Neural-network predictions for possibly hypothetical materials.

monoclinic AsLiS3Sr (P21/c, no. 14)
functional: ML-HSE06
predicted bandgap energy: 2.72 eV